Rough figures, taken from calculations and perturbed at random.

The table lists the approximate DFT-r2SCAN Ea for diffusion for Va_Ni-mediated Au_Ni diffusion in Ni (Fm-3m, no. 225, fcc) as about 2.3 eV.
Our approximate DFT-r2SCAN estimate of the Ea for diffusion for Va_Ni-mediated Ga_Ni diffusion in Ni (Fm-3m, no. 225, fcc) is about 3.19 eV.
What does approximate DFT-r2SCAN give for the Ea for diffusion of Va_Ag-mediated Co_Ag diffusion in Ag (Fm-3m, no. 225, fcc)? about 1.64 eV.
Method: approximate DFT-r2SCAN; property: Ea for diffusion; structure: Va_Ru-mediated Sn_Ru diffusion in Ru (P63/mmc, no. 194, hcp); value: 4.8 eV.
